Machine-learning estimates, not calculations

ML-estimated HSE06 hybrid DFT gives a defect pair of a substitutional Zn impurity at the Si site and O in an interstitial position (Zn_Si–O_i) in 4H-SiC (remark: shallow levels aren't counted) a donor level (+1/0) above Ev of 0.27 eV.
ML-predicted HSE06 hybrid DFT predicts that a defect pair of a substitutional Ga impurity at the N site and a substitutional Na impurity at the B site (Ga_N–Na_B) in h-BN has a pairing energy (Ga_N^× + Na_B′ → (Ga_N-Na_B)′, isolated defects minus complex) of 4.16 eV.
ML-HSE06 hybrid DFT predicts that a defect pair of a substitutional Mg impurity at the Hf site and Fe in an interstitial position (Mg_Hf–Fe_i) in HfO2 (space group Pca2_1) (remark: shallow levels aren't counted) has an acceptor level (0/-1) above Ev of 3.2 eV.
ML-estimated HSE06 hybrid DFT gives a defect pair of a substitutional Cd impurity at the Si site and a substitutional Zr impurity at the Si site (Cd_Si–Zr_Si) in alpha-quartz SiO2 (space group P3_221) a pairing energy (Cd_Si′ + Zr_Si^× → (Cd_Si-Zr_Si)′, isolated defects minus complex) of 0.32 eV.
ML-predicted HSE06 hybrid DFT gives a defect pair of a substitutional C impurity at the Zr site and a substitutional Sr impurity at the Zr site (C_Zr–Sr_Zr) in monoclinic ZrO2 (space group P2_1/c) a pairing energy (C_Zr^× + Sr_Zr′′ → (C_Zr-Sr_Zr)′′, isolated defects minus complex) of 1.11 eV.
ML-HSE06 hybrid DFT gives a defect pair of substitutional B and substitutional Cr (B_Ge–Cr_Ge) in alpha-Ge a pairing energy (neutral defects, isolated defects minus complex) of 0 eV.
ML-predicted HSE06 hybrid DFT predicts that a defect pair of a substitutional As impurity at the In site and a substitutional Hf impurity at the Zn site (As_In–Hf_Zn) in ZnGaInO4 (space group P2/m) (chemically ordered alloy) has a pairing energy (neutral defects, isolated defects minus complex) of 0.32 eV.
estimated r2SCAN meta-GGA predicts that Sn migration by the interstitial mechanism in Si2N2O (space group Cmc21) (orthorhombic, charge 0) has a migration barrier of 0.9 eV.
ML-predicted HSE06 hybrid DFT gives a defect pair of a substitutional Ca impurity at the Ga site and a substitutional Y impurity at the Ga site (Ca_Ga–Y_Ga) in wurtzite GaN (space group P6_3mc) a pairing energy (neutral defects, isolated defects minus complex) of -0.01 eV.
ML-estimated HSE06 hybrid DFT gives a defect pair of a substitutional Sc impurity at the In site and a vacancy on the O sublattice (Sc_In–V_O) in c-In2O3 a pairing energy (Fermi level at the host's own trapped hole's level, isolated defects minus complex) of -0.15 eV.
ML-estimated HSE06 hybrid DFT gives a vacancy of Mo next to interstitial Co in 2H-MoS2 (space group P63/mmc) (remark: shallow levels aren't counted) a double acceptor level (-1/-2) above Ev of 0.96 eV.
ML-estimated HSE06 hybrid DFT predicts that a defect pair of a substitutional W impurity at the La site and C in an interstitial position (W_La–C_i) in hexagonal La2O3 has a pairing energy (EF = Ev + Eg/2, isolated defects minus complex) of 0.71 eV.
estimated HSE06 hybrid DFT predicts that a defect pair of a lattice vacancy and C in an interstitial position (V_Si–C_i) in diamond cubic Si (remark: shallow levels aren't counted) has a donor level (+1/0) above Ev of 0.27 eV.
surrogate HSE06 hybrid DFT predicts that Re substituting for Sn paired with the Ni interstitial in rutile SnO2 has a pairing energy (Re_Sn^•• + Ni_i^• → (Re_Sn-Ni_i)^•••, isolated defects minus complex) of -0.47 eV.
surrogate HSE06 hybrid DFT gives Ag on Ga's site next to P on O's site in β-Ga2O3 (space group C2/m) a pairing energy (neutral defects, isolated defects minus complex) of 3.11 eV.
ML-predicted HSE06 hybrid DFT gives a nitrogen divacancy (V_N–V_N) in wurtzite AlN (space group P6_3mc) a pairing energy (V_N^× + V_N^× → (V_N-V_N)^×, isolated defects minus complex) of 1.03 eV.
surrogate HSE06 hybrid DFT predicts that a defect pair of a substitutional S impurity at the O site and a substitutional W impurity at the Al site (S_O–W_Al) in sapphire (Al2O3) has a pairing energy (neutral defects, isolated defects minus complex) of 0.68 eV.
ML-estimated HSE06 hybrid DFT gives a defect pair of substitutional Te and Cl in an interstitial position (Te_C–Cl_i) in diamond (C) a pairing energy (Te_C^• + Cl_i^× → (Te_C-Cl_i)^•, isolated defects minus complex) of 2.13 eV.
ML-predicted HSE06 hybrid DFT gives a defect pair of a substitutional Ga impurity at the Mg site and a substitutional Sb impurity at the Mg site (Ga_Mg–Sb_Mg) in rock salt MgO (remark: shallow levels aren't counted) a transition level (+2/0) below Ec of 1.55 eV.
ML-predicted HSE06 hybrid DFT predicts that a defect pair of a substitutional Zn impurity at the Si site and a vacancy on the N sublattice (Zn_Si–V_N) in beta-Si3N4 has a pairing energy (Zn_Si^× + V_N^• → (Zn_Si-V_N)^•, isolated defects minus complex) of 3.51 eV.
ML-HSE06 hybrid DFT predicts that a defect pair of a substitutional Ag impurity at the Sn site and a substitutional Si impurity at the Sn site (Ag_Sn–Si_Sn) in alpha-SnO (space group P4/nmm) has a pairing energy (Ag_Sn^× + Si_Sn^× → (Ag_Sn-Si_Sn)^×, isolated defects minus complex) of 0.32 eV.